# ML estimates

Calculations on K$_4$Rb$_2$Ti$_3$Bi$_2$Br$_2$O$_{11}$ (P4/mmm) with ML-r2SCAN+rVV10 shifted to the HSE06 gap yield a predicted excess of the optical onset over the energy gap of 0.552 eV.